Estimates for ideal, clean interfaces

- Im-3m Nb(110) on I-42d ZnSnP2(110): ML-estimated r²SCAN+rVV10 (remark: this method failed a lab check: work of separation) work of separation 2.85 J/m²
- Pnnm CrB4(100) on Cmcm YGe(001): ML-estimated r²SCAN+rVV10 work of separation 3.69 J/m²
- Pnma LaInO3(100) on Pm-3m TlBr(110): ML-estimated r²SCAN+rVV10 work of separation 0.84 J/m²
- AlB2-type ThNi2(0001)/trigonal Nd2O2Se(0001) stack: ML-estimated r²SCAN+rVV10 (remark: this method failed a lab check: work of separation) work of separation 2 J/m²
- cubic LiCl(100)/cubic BaSe(100) stack: ML-estimated r²SCAN+rVV10 work of separation 0.31 J/m²
- hexagonal TaS2(0001)/α-Ga(100) stack: ML-estimated r²SCAN+rVV10 work of separation 0.84 J/m²
- orthorhombic ScAlN2(010) [wurtzite (10-10)]/tetragonal BaTe2(112) stack: ML-estimated r²SCAN+rVV10 work of separation 1.09 J/m²
- CdI2-type PdTe2(0001)/cubic CuBr(111)A stack: ML-estimated r²SCAN+rVV10 (remark: this method failed a lab check: work of separation) work of separation 0.61 J/m²
- hexagonal FeSn(10-10)/cubic AuZn(111) stack: ML-estimated r²SCAN+rVV10 work of separation 2.03 J/m²
- Fm-3m Ag(111) on I41/a CaMoO4(101): ML-estimated r²SCAN+rVV10 (remark: this method failed a lab check: work of separation) work of separation 0.57 J/m²
- P213 RhSi(100) on F-43m InSb(100): ML-estimated r²SCAN+rVV10 (remark: this method failed a lab check: work of separation) work of separation 1.44 J/m²
- tetragonal Pt2Si(100)/A15 W(110) stack: ML-estimated r²SCAN+rVV10 work of separation 4.4 J/m²
- orthorhombic ZrGe2(010)/monoclinic Ni3Sn4(001) stack: ML-estimated r²SCAN+rVV10 work of separation 2.26 J/m²
- Pm-3m NbO(100) on Fm-3m Rh2P(110): ML-estimated r²SCAN+rVV10 work of separation 3.64 J/m²
- hexagonal Li3P(0001)/monoclinic LuTaO4(010) stack: ML-estimated r²SCAN+rVV10 work of separation 0.62 J/m²
- Fm-3m Pd(100) on P63/mmc Ru(0001): ML-estimated r²SCAN+rVV10 work of separation 4.42 J/m²
- Re(0001) on Zr-ended SrZrO3(010) (orthorhombic perovskite structure): ML-estimated r²SCAN+rVV10 (remark: this method failed a lab check: a work of adhesion's change between two substrates) work of separation 1.64 J/m²
- Sr(111) in contact with FeSi-structured CoSi(110): ML-estimated r²SCAN+rVV10 (remark: this method has passed no lab check, and failed one on pairs that react) work of separation 2.07 J/m²
- hexagonal NbSe2(0001)/NaCl-type TbN(100) stack: ML-estimated r²SCAN+rVV10 (remark: this method failed a lab check: work of separation) work of separation 0.97 J/m²
- rhombohedral Ni3Se2(10-11)/tetragonal InBi(001) stack: ML-estimated r²SCAN+rVV10 work of separation 0.57 J/m²
- hexagonal MnTe(10-10)/B1 MgO(100) stack: ML-estimated r²SCAN+rVV10 work of separation 0.29 J/m²
- cubic CoAl(111)/monoclinic Gd3BiO3(001) stack: ML-estimated r²SCAN+rVV10 (remark: this method failed a lab check: work of separation) work of separation 1.94 J/m²
- tetragonal Ta5Si3(110)/orthorhombic ZrPtGe(001) stack: ML-estimated r²SCAN+rVV10 work of separation 4.42 J/m²
- Ca(001) in contact with rock salt-structured TaC(001): ML-estimated r²SCAN+rVV10 (remark: this method has passed no lab check, and failed one on pairs that react) work of separation 1.52 J/m²